Task: estimate the ML-r2SCAN+D3 result for amorphous GeAsSe (atomic ratio Ge:As:Se = 9:27:64) (remark: a learned potential made the glass).
Answer: formation energy -0.07 eV atom⁻¹

Q: What does ML-r²SCAN give for the (110) face of BaAg2GeS4 (I-42m)?
A: The surface energy per unit area is 0.48 J/m².

Q: What does ML-r2SCAN+rVV10 with HSE06 band edges give for InP(110) covered by RbLuS2(10-11)?
A: The hole barrier from RbLuS2 into InP is -0.77 eV.

Task: estimate the ML-r2SCAN with HSE06 band edges result for Cl_O in Sn5Zr4MnO15 (Cm) (in the growth that favours it most) (remark: further charges may be stable).
Answer: formation energy with the Fermi level at midgap 1.40 eV

Task: estimate the ML-r²SCAN result for the (112) face of ordered Rb0.25K0.5Li0.25Pb (Cmcm).
Answer: surface energy per unit area 0.27 J/m²

Q: What does ML-r²SCAN give for the (10-14) face of NaCaCl3 (R-3)?
A: The surface energy per unit area is 0.27 J/m².

Q: What does ML-r²SCAN give for the (110) face of BiSb2O4 (I4_1/a)?
A: The surface energy per unit area is 0.16 J/m².

Task: estimate the ML-r2SCAN, quasi-harmonic to first order result for CrPd5As (P4/mmm).
Answer: direction-averaged linear expansion coefficient αL(300 K) computed with the r2SCAN functional 12.4 10⁻⁶/K

Task: estimate the ML-r2SCAN+rVV10 result for Pb(001) on top of C-ended Ti3AlC(111) (remark: this method failed a lab check).
Answer: work of interfacial separation per unit area 1.67 J/m²

Task: estimate the ML-r2SCAN+rVV10 result for the (110) face of Th6Te2C3S (Cmmm).
Answer: WF 3.50 eV

Task: estimate the ML-r2SCAN+rVV10 result for amorphous CaAsSbP (atomic ratio Ca:As:Sb:P = 54:12:22:12) (remark: a learned potential made the glass).
Answer: mass density 3.49 g/cm^3

Q: What does ML-r2SCAN+rVV10 give for Cmc21 Si2N2O(110) on P42/mnm TiO2(100) (remark: this method failed a lab check)?
A: The interface separation energy is 1.63 J/m².